| compound | symmetry | theory | compression modulus [GPa] |
|---|---|---|---|
| cubic Sr2ZnTeS6 | Fm-3m | ML-r²SCAN | 64 |
| monoclinic Tl2Ti2O9 | P2_1/c | ML-r²SCAN | 80 |
| orthorhombic Ca2RhCuGa | Imm2 | ML-r²SCAN | 68 |
| orthorhombic Gd2OS2 | Imm2 | ML-r²SCAN | 86 |
| orthorhombic Sc12Ni5Al | Immm | ML-r²SCAN | 79 |
| monoclinic SrSe2O7 | P2_1/c | ML-r²SCAN | 25.9 |
| orthorhombic CaPtAl2 | Cmcm | ML-r²SCAN | 73 |
| tetragonal Mg3Ni3Ag6Sb2As3 | P4/nmm | ML-GGA-PBEsol | 94 |
| rhombohedral HfNBr | R-3m | ML-r²SCAN+rVV10 | 55 |
| monoclinic CoGa7Nb8O31F | Cm | ML-r²SCAN | 172 |
| orthorhombic YTcN2 | Pnma | ML-r²SCAN | 233 |
| tetragonal Y2PtSi2 | P4/mbm | ML-r²SCAN | 115 |
| orthorhombic CaNi2Ge | Imm2 | ML-r²SCAN | 91 |
| orthorhombic MoGaSi | Cmcm | ML-r²SCAN | 186 |
| triclinic Li4LaCdO6 | P1 | ML-r²SCAN | 78 |
| monoclinic Rb2Ce3O6 | C2/m | ML-r²SCAN | 59 |